Machine-learning estimates, not calculations

Within ML-estimated HSE06, the V_Al defect paired with one P atom in place of a host Al atom at nearest-neighbour distance in theta-Al2O3 (remark: shallow levels aren't counted) is found to have an energy of the +2/+1 transition above the valence band top of 0.2 eV.